Learned estimates of DFT results.

ML-r²SCAN+rVV10 run on As1 Co1 P1 (P21/c) finished: bulk elastic modulus = 166 GPa
ML-r²SCAN on a learned potential's paths run on Ba2 Cr1 N4 Sr1 (Fddd), Sr interstitial migration, ion charge: 2, path: the easiest finished: migration energy = 0.62 eV
ML-hybrid DFT (HSE06) run on a-(Ga0.76Sc0.24)2O3 (remark: a learned potential made the glass) finished: estimated energy gap including band tails = 4.39 eV
ML-DFT (r2SCAN) run on Au4 Ca1 Tl7 (P-1) finished: ωp = 3.92 eV